Output of a DFT surrogate (not first-principles results)

AuCr2HS4 (P-6m2), (10-11) surface, from the bulk band edges by ML-r²SCAN → E_vac − E_VBM 5.44 eV
Ca3Cr2WO9 (P63/mmc), (10-10) surface, from the bulk band edges by ML-HSE06 → E_vac − E_VBM 5.56 eV
O5Ti2Zr (P2/c), (110) surface plane, from the bulk band edges by ML-r2SCAN+U → E_vac − E_VBM 3.95 eV
DyKNaNbO5 (P4/nmm), (100) surface plane, from the bulk band edges by ML-r²SCAN (remark: 4f levels left out) → E_vac − E_VBM 4.16 eV
Na2ThAs2 (P-3m1), (01-13) surface, from the bulk band edges by ML-HSE06 → E_vac − E_VBM 3.92 eV
Ba3Cs2O20Re2W3 (I4_1/a), (001) surface plane, from the bulk band edges by ML-r²SCAN → E_vac − E_VBM 6.61 eV
NiO6Pb4 (R-3c), (10-11) surface plane, from the bulk band edges by ML-HSE06 → E_vac − E_VBM 5.38 eV
BaCe2FeS5 (C2/m), (001) surface plane, from the bulk band edges by ML-r²SCAN → E_vac − E_VBM 3.57 eV
Cu2Ni(SeO3)3 (P-1), (1-10) surface, from the bulk band edges by ML-r2SCAN+U → E_vac − E_VBM 6.20 eV
PS4Sc (I222), (031) surface plane, from the bulk band edges by ML-r2SCAN+rVV10 → E_vac − E_VBM 6.57 eV
Cs2LiInF6 (Fm-3m), (100) surface, from the bulk band edges by ML-r²SCAN → E_vac − E_VBM 7.14 eV
BiTeTi (F-43m), (110) surface plane, from the bulk band edges by ML-HSE06 → E_vac − E_VBM 4.69 eV
MnTiN2 (Pna21), (010) surface, from the bulk band edges by ML-HSE06 → E_vac − E_VBM 4.69 eV
Ge3N5Sc (P6_3/m), (0001) surface plane, from the bulk band edges by ML-HSE06 → E_vac − E_VBM 5.78 eV
Ho4O4S3 (Amm2), (100) surface plane, from the bulk band edges by ML-HSE06 (remark: 4f levels left out) → E_vac − E_VBM 5.63 eV
Be2MnO7Y2 (C2/c), (010) surface plane, from the bulk band edges by ML-HSE06 → E_vac − E_VBM 7.11 eV
O7Pd3Zn (R-3), (0001) surface plane, from the bulk band edges by ML-HSE06 → E_vac − E_VBM 8.71 eV
CaGe2O5 (C2/c), (10-1) surface plane, from the bulk band edges by ML-r²SCAN → E_vac − E_VBM 7.37 eV
Ca5P4 (Pnma), (010) surface plane, from the bulk band edges by ML-r2SCAN+rVV10 → E_vac − E_VBM 4.59 eV
Sr2Mn2ZnO2S2 (I4/mmm), (101) surface, from the bulk band edges by ML-r²SCAN → E_vac − E_VBM 3.34 eV
BaF15Ga3Si (F-43m), (111) surface plane, from the bulk band edges by ML-HSE06 → E_vac − E_VBM 11.71 eV
Pb2SnSe4 (Pnma), (100) surface, from the bulk band edges by ML-r2SCAN+rVV10 → E_vac − E_VBM 5.40 eV
As4BeGe2Mg (I-4), (101) surface plane, from the bulk band edges by ML-HSE06 → E_vac − E_VBM 4.82 eV
Hg3I2 (Fdd2), (010) surface, from the bulk band edges by ML-HSE06 → E_vac − E_VBM 5.84 eV
FrInO2 (I-42d), (101) surface plane, from the bulk band edges by ML-r²SCAN → E_vac − E_VBM 4.26 eV
MoO3 (Pbcn), (010) surface plane, from the bulk band edges by ML-HSE06 → E_vac − E_VBM 9.27 eV
NiS6ScSr3 (C2/c), (11-1) surface plane, from the bulk band edges by ML-r2SCAN+U → E_vac − E_VBM 4.68 eV
Cl6H2Pt (Fm-3m), (110) surface plane, from the bulk band edges by ML-HSE06 → E_vac − E_VBM 8.46 eV
BaHf7O16Sr (P2), (10-1) surface plane, from the bulk band edges by ML-r²SCAN → E_vac − E_VBM 6.05 eV
Ca3Nb2O8 (Cmce), (100) surface, from the bulk band edges by ML-HSE06 → E_vac − E_VBM 7.94 eV
SnSc4S8 (I4/mcm), (001) surface, from the bulk band edges by ML-HSE06 → E_vac − E_VBM 6.29 eV
AsS3Y (Pnma), (101) surface plane, from the bulk band edges by ML-r2SCAN+rVV10 → E_vac − E_VBM 5.44 eV